tetragonal yttrium scandium phosphide (YScP) in I4/mmm by ML-DFT-r2SCAN → incompressibility K 86 GPa